Estimated by a model fitted to DFT

At the ML-estimated HSE06 hybrid DFT level, interstitial vanadium (V, which isn't a vacancy) next to interstitial vanadium (V, which isn't a vacancy) in 3C-SiC (F-43m) (remark: shallow levels aren't counted) shows a (+1/+2) thermodynamic transition level above the valence band edge of 1.33 eV.